* Sc6Ag5Zn in Cmmm, Ag and Zn on each other's sites, charge: 0: ML-r2SCAN meta-GGA defect formation energy E_form of a closely spaced antisite pair -0.08 eV